Estimates, from a fitted model

Table. ML-estimated phonon thermal conductivity [W/(m K)].
Ga₆NiOs | 1.88
KPSn | 3.32
ErGaAu | 4.00
Bi₂CdSe₄ | 0.99
Be₂Sb₂Sr | 7.3
VCoGe | 13.3
MgNaP | 2.90
In2S2Te | 1.18
Bi₂CaZn₂ | 1.91
CuGa₀.₉₅Bi₀.₀₅Se₂ | 4.24
CeK₂P₃Zn₂ | 2.16
CeAlSbAu₀.₉₉₁ | 2.56
As₆Ca₂Eu₃Fe₂ | 1.73
Ba₂MgSb₂ | 0.95
AsCuZn | 1.83
As₁₀Si₇Sr | 2.96
BiLi₃Si | 1.65
Pr₀.₈₁Ca₀.₀₉Fe₄Sb₁₂ | 1.24
GeK₅Sb₇Zn₆ | 0.74
CuIn₀.₉Ga₀.₁S₂ | 5.7
Ga₄InP₅ | 39.8
SSb₆Y | 1.07
Ti5LiP2 | 8.0
BiCuZr | 3.53
CrNdS | 6.5
Ba₃Si₀.₉₆Re₀.₀₄O | 0.86
SnIr₀.₀₃W₀.₉₇ | 3.51
Al₁₂NdRu₄ | 4.15
SmPO | 5.7
Sr6Sb6Se17 (space group P212121) | 0.62
LaZn2Te2 | 1.58
Bi₂MgNi₂Zr (space group F-43m) | 2.58